# Estimates from a network trained on simulations for materials that may not exist (not calculations)

We ran ML-HSE06, on the structure from r²SCAN+U on CaLaCrVO6 (Pc) and found that its ion-clamped dielectric constant is 5.15.